Machine-learning estimates, not calculations

Crystal & Functional & Remark & Work of separation [J/m2] \\
\hline
Fm-3m ZrN (100) grown on I-42m Cu2HgGeS4 (110) & ML-r2SCAN+rVV10 & this method failed a lab check: work of separation & 1.47 \\
P4132 Mo3Al2C (100) grown on Fm-3m NaBr (100) & ML-r2SCAN+rVV10 & this method failed a lab check: work of separation & 0.6 \\